{"compound": "Cmcm BaPd(010) on P-3m1 AgScSe2(10-10)", "method": "ML-r²SCAN+rVV10", "remark": "this method failed a lab check", "work of separation [J/m²]": 1.2}
{"compound": "orthorhombic Bi₂S₃(100) with a cubic GaAs(111)B overlayer", "method": "ML-r²SCAN+rVV10", "remark": "this method failed a lab check", "work of separation [J/m²]": 0.5}
{"compound": "orthorhombic Ag₃PSe₄(010) with a cubic CuBr(111)B overlayer, lattice match 2", "method": "ML-r²SCAN+rVV10", "remark": "this method failed a lab check", "work of separation [J/m²]": 0.5}
{"compound": "R-3c Al2O3(0001) on Pmn21 Ag3PSe4(010)", "method": "ML-r²SCAN+rVV10", "remark": "this method failed a lab check", "work of separation [J/m²]": 0.5}
{"compound": "tetragonal CuGaSe₂(101) with an orthorhombic Zn₂SnO₄(010) [spinel (110)] overlayer", "method": "ML-r²SCAN+rVV10", "remark": "this method failed a lab check", "work of separation [J/m²]": 1.2}
{"compound": "monoclinic HfS₃(001) with a fcc Al(100) overlayer", "method": "ML-r²SCAN+rVV10", "remark": "this method failed a lab check", "work of separation [J/m²]": 0.6}
{"compound": "tetragonal CuGaSe₂(110) with a perovskite LaLuO₃(100) overlayer, lattice match 2", "method": "ML-r²SCAN+rVV10", "remark": "this method failed a lab check", "work of separation [J/m²]": 1.2}
{"compound": "aragonite-type LaBO₃(100) with a SiC(100) (F-43m) overlayer", "method": "ML-r²SCAN+rVV10", "remark": "this method failed a lab check", "work of separation [J/m²]": 2.3}
{"compound": "tetragonal BaCu₂O₂(100) with a hexagonal MoS₂(0001) overlayer", "method": "ML-r²SCAN+rVV10", "remark": "this method failed a lab check", "work of separation [J/m²]": 0.6}
{"compound": "tetragonal AuI(001) with a PuBr3-type DyCl₃(010) overlayer", "method": "ML-r²SCAN+rVV10", "remark": "this method failed a lab check", "work of separation [J/m²]": 0.2}
{"compound": "cubic TiRu(100) with a eulytite-type Bi₄Ge₃O₁₂(100) overlayer", "method": "ML-r²SCAN+rVV10", "remark": "this method failed a lab check", "work of separation [J/m²]": 3.6}
{"compound": "rhombohedral AlF₃(10-14) with a cubic ZrMo₂(111) overlayer, lattice match 3", "method": "ML-r²SCAN+rVV10", "remark": "this method failed a lab check", "work of separation [J/m²]": 1.4}
{"compound": "orthorhombic Si₂N₂O(100) with a cubic Ar(111) overlayer, lattice match 3", "method": "ML-r²SCAN+rVV10", "remark": "this method failed a lab check", "work of separation [J/m²]": 0.2}
{"compound": "Pnma Sr3SiO(100) on Pnma MoO3(100)", "method": "ML-r²SCAN+rVV10", "remark": "this method failed a lab check", "work of separation [J/m²]": 2.2}
{"compound": "I41/amd Sn(101) on P63/mmc Ru(0001)", "method": "ML-r²SCAN+rVV10", "remark": "this method failed a lab check", "work of separation [J/m²]": 3.0}
{"compound": "P63/mcm Zr5Al3C(10-10) on F-43m GaP(100)", "method": "ML-r²SCAN+rVV10", "remark": "this method failed a lab check", "work of separation [J/m²]": 2.6}
{"compound": "P4/mmm K2PtCl4(201) on P-3m1 Ta2C(0001), fit 2", "method": "ML-r²SCAN+rVV10", "remark": "this method failed a lab check", "work of separation [J/m²]": 2.2}
{"compound": "cubic CsCl(110) with a tetragonal CuAl₂(110) overlayer", "method": "ML-r²SCAN+rVV10", "remark": "this method failed a lab check", "work of separation [J/m²]": 0.4}
{"compound": "cubic C(100) with a cubic MgTe₂(100) overlayer", "method": "ML-r²SCAN+rVV10", "remark": "this method failed a lab check", "work of separation [J/m²]": 1.4}
{"compound": "Fm-3m HfN(100) on P42/nmc HfO2(001)", "method": "ML-r²SCAN+rVV10", "remark": "this method failed a lab check", "work of separation [J/m²]": 2.1}
{"compound": "trigonal CaZn₂As₂(0001) with a cubic NaCl(100) overlayer", "method": "ML-r²SCAN+rVV10", "remark": "this method failed a lab check", "work of separation [J/m²]": 0.4}
{"compound": "cubic Ca₃SnO(110) with a B₂₇-TiB(101) overlayer", "method": "ML-r²SCAN+rVV10", "remark": "this method failed a lab check", "work of separation [J/m²]": 1.6}
{"compound": "P41212 TeO2(101) on Aea2 Si2CN4(100)", "method": "ML-r²SCAN+rVV10", "remark": "this method failed a lab check", "work of separation [J/m²]": 1.2}
{"compound": "P63/mmc Ru2B3(10-12) on Pm-3m KTaO3(110)", "method": "ML-r²SCAN+rVV10", "remark": "this method failed a lab check", "work of separation [J/m²]": 1.6}
{"compound": "tetragonal AlInAs₂(100) [zincblende (110)] with a fcc Pt(111) overlayer", "method": "ML-r²SCAN+rVV10", "remark": "this method failed a lab check", "work of separation [J/m²]": 2.8}
{"compound": "I4/mcm W2B(101) on Cmce Ta3I7(001)", "method": "ML-r²SCAN+rVV10", "remark": "this method failed a lab check", "work of separation [J/m²]": 0.9}
{"compound": "triclinic HfZrO₄(001) [baddeleyite (001)] with an orthorhombic InBr(110) overlayer", "method": "ML-r²SCAN+rVV10", "remark": "this method failed a lab check", "work of separation [J/m²]": 0.7}
{"compound": "cubic BP(110) with a tetragonal ThOS(001) overlayer", "method": "ML-r²SCAN+rVV10", "remark": "this method failed a lab check", "work of separation [J/m²]": 0.6}
{"compound": "hexagonal Pm(0001) with a hexagonal C(0001) overlayer", "method": "ML-r²SCAN+rVV10", "remark": "this method failed a lab check", "work of separation [J/m²]": 1.5}
{"compound": "Fm-3m Mg2Sn(111) on P-31m CaAs2O6(10-11), fit 4", "method": "ML-r²SCAN+rVV10", "remark": "this method failed a lab check", "work of separation [J/m²]": 1.5}
{"compound": "marcasite-type OsSb₂(101) with a cubic BeS(100) overlayer", "method": "ML-r²SCAN+rVV10", "remark": "this method failed a lab check", "work of separation [J/m²]": 1.1}
{"compound": "cubic ScPt₃(110) with an orthorhombic LaRh(001) overlayer, lattice match 3", "method": "ML-r²SCAN+rVV10", "remark": "this method failed a lab check", "work of separation [J/m²]": 3.9}